To the reader: each result here is what a machine-learned model estimates the named functional would give, not a calculation or measurement. Some random noise has been added.

For aluminum on a host lattice site in the interfacial region of Er$_3$Si$_5$/Ge (001) (remark: an idealized interface), the segregation energy (energy change on moving the dopant from inside the semiconductor to its most stable interface site) at the estimated r2SCAN meta-GGA level of theory is -0.75 eV.
Within estimated r2SCAN meta-GGA, the interfacial segregation energy (energy at the preferred interface site, taking the semiconductor interior as zero) for one copper atom in an interstitial position at the buried interface of TiN-covered Si (111) (remark: an idealized interface) comes to -2.0 eV.
Method: estimated r2SCAN meta-GGA; property: segregation energy (best interface site versus semiconductor bulk, negative values favour pile-up); structure: a substitutional antimony atom at the interface of SiGe (110) with an overlayer of ZrGe$_2$ (C49) (remark: an idealized interface); value: -1.23 eV.
We report the estimated r2SCAN meta-GGA energy of segregation (dopant at the optimal interface site minus dopant in the semiconductor) for zinc at an interstitial site at the junction of Ti$_2$N (relaxed from COD 1100031) and Si (001) (remark: an idealized interface) as -2.1 eV.
Density functional theory with estimated r2SCAN meta-GGA puts the interface segregation energy (referenced to the dopant inside the semiconductor, negative if the best interface site attracts it) for beryllium occupying one Si site placed at the NbAu$_2$ (relaxed from COD 1510446)-on-Si (001) interface (remark: an idealized interface) at -1.7 eV.
Property: bulk-to-interface segregation energy; system: the Nb/Ge (111) heterointerface hosting the Zr_i defect (remark: an idealized interface); estimated r2SCAN meta-GGA value: -3.3 eV.
When a single aluminum interstitial at the plane of contact between Pd$_3$P (relaxed from COD 1539070) and SiGe (001) (remark: an idealized interface) is treated with estimated r2SCAN meta-GGA, the segregation energy (energy change on moving the dopant from inside the semiconductor to its most stable interface site) is -2.80 eV.
Applied to the Ti/Si (001) interface with arsenic on the Si sublattice (remark: an idealized interface), estimated r2SCAN meta-GGA gives the best-site segregation energy as -0.7 eV.
For reference, the estimated r2SCAN meta-GGA segregation energy (minimum dopant energy over interface sites minus its energy within the semiconductor) for the Ti_i defect sitting between the Mo$_3$Ge film and the Si (111) surface (remark: an idealized interface) is -1.87 eV.
The entry for an interstitial scandium atom at the interface of Mo (bcc) on Si (001) (remark: an idealized interface) records the estimated r2SCAN meta-GGA bulk-to-interface transfer energy (dopant energy at the best interface site minus that in the semiconductor) as -2.5 eV.
Based on estimated r2SCAN meta-GGA, the segregation energy (minimum dopant energy over interface sites minus its energy within the semiconductor) for fluorine at an interstitial site at the SiGe (001) face beneath a layer of ScCo (remark: an idealized interface) is estimated at -2.3 eV.
We consider interstitial chlorine where CaSi meets Si (110) (remark: an idealized interface), for which the estimated r2SCAN meta-GGA dopant segregation energy is -2.6 eV.
Note that the estimated r2SCAN meta-GGA interfacial segregation energy (energy at the preferred interface site, taking the semiconductor interior as zero) for one arsenic atom in place of a host Ge atom sitting between the Al film and the Ge (111) surface (remark: an idealized interface) is about -1.9 eV.
For the TiN (rock salt)/Si (110) heterointerface hosting carbon on the Si sublattice (remark: an idealized interface), the solute segregation energy (energy with the dopant at its preferred interface site less that with it in the semiconductor) expected from estimated r2SCAN meta-GGA is about -1.06 eV.
System: RhO$_2$ on SiGe (001) with the sodium interstitial at the interface (remark: an idealized interface); functional: estimated r2SCAN meta-GGA; segregation energy (dopant energy at the best interface site minus that inside the semiconductor): -3.8 eV.
For the TiSi/Ge (111) heterointerface hosting an interstitial manganese atom (remark: an idealized interface), we find the estimated r2SCAN meta-GGA segregation energy (negative when the best interface site is more stable than a site inside the semiconductor) to be about -3.1 eV.
The estimated r2SCAN meta-GGA number for the interface segregation energy (referenced to the dopant inside the semiconductor, negative if the best interface site attracts it) of the Ni$_2$Ge (Co2Si type)/Ge (110) heterointerface hosting interstitial platinum (remark: an idealized interface) is -2.2 eV.
Estimated r2SCAN meta-GGA puts the best-site segregation energy for one bismuth atom in place of a host Si atom at the interface between TiAl$_2$ and Si (110) (remark: an idealized interface) at -1.23 eV.
